Surrogate-model predictions

zircon-type hafnium silicate, interstitial P diffusion, q=+1; surrogate DFT-r2SCAN; migration barrier 1.04 eV
beta-gallium oxide [C2/m, monoclinic], La–Cl complex (La_Ga–Cl_O); surrogate DFT-HSE06; binding energy (positive if they attract) (Cl_O(+1) + La_Ga(0) → Cl_O–La_Ga(+1)) 0 eV
4H-silicon carbide, Fe–N complex (Feᵢ–N_Si); ML-DFT-HSE06; binding energy (positive if they attract) (Fermi level at mid-gap) 1.22 eV
monoclinic ZrO2 [P21/c], interstitial Cu next to interstitial Li; ML-DFT-HSE06; binding energy (positive if they attract) (Cu_i(-1) + Li_i(+1) → Cu_i–Li_i(0)) 0.62 eV